These calculated values have been blurred a little, so none is exact

When the (Ga_Si–Mg_Si) defect complex in 4H-SiC in P6_3mc, No. 186 is calculated with approximate HSE, the ε(-3/-2) − E_v is 1.29 eV.
When the (Ti_Ga–O_i) defect complex in beta-Ga2O3 in C2/m, No. 12 is calculated with approximate HSE, the binding energy (positive if bound) for Ti_Ga⁺¹ + O_i⁺¹ ⇌ (Ti_Ga–O_i)⁺² is -0.59 eV.
When the (B_Ga–H_i) defect complex in wurtzite GaN is calculated with approximate HSE, the binding energy (positive if bound) for B_Ga⁰ + H_i⁺¹ ⇌ (B_Ga–H_i)⁺¹ is 1.2 eV.
We ran approximate HSE on the point defect F_O in monoclinic ZrO2 in P2_1/c, No. 14 and found that its ε(0/+1) − E_v is 5.07 eV.